# Properties predicted by machine learning for known or invented materials (not simulated directly)

With ML-r2SCAN meta-GGA, we obtain for SrBa2Ga2Ge (Cmcm) an elastic stiffness C12 of 14 GPa.